Formula	Symmetry	System	Method	Remark	Result
HgSn2K4O7	Pmma	point defect H(i)	an ML model of the study of a defect (r2SCAN+rVV10, against HSE06's band edges)	further charges may be stable	defect's formation energy in mid-gap, under the growth that favours it 0.29 eV
Mg4SiTeSeO7	P-1	point defect Si(Mg), in the growth that favours it most	ML-r2SCAN with HSE06 band edges	further charges may be stable	formation energy with Fermi level in mid gap 3.41 eV
Mg5Mn5Te6Se4	I-42d	Mg vacancy, in the growth that favours it most	ML-r2SCAN with HSE06 band edges	further charges may be stable	formation energy with Fermi level in mid gap 1.11 eV
AlZnKF6	P-31c	point defect V(F), in the growth that favours it most	ML-r2SCAN with HSE06 band edges	further charges may be stable	formation energy with Fermi level in mid gap 0.60 eV
ScYCs2Se4	P-3m1	point defect V(Se), in the growth that favours it most	ML-r2SCAN+rVV10 with HSE06 band edges	further charges may be stable	formation energy with Fermi level in mid gap -0.23 eV
GaAl7O12	R-3	interstitial Cu, in the growth that favours it most	ML-r2SCAN with HSE06 band edges	further charges may be stable	formation energy with Fermi level in mid gap 5.34 eV
AgGaGeS4	I-4	Ca on Ag's site, in the growth that favours it most	ML-r2SCAN with HSE06 band edges	further charges may be stable	formation energy with Fermi level in mid gap 1.13 eV
BeGa3Co4CuSe12	F-43m	Se vacancy, in the growth that favours it most	ML-r2SCAN with HSE06 band edges	further charges may be stable	formation energy with Fermi level in mid gap 1.84 eV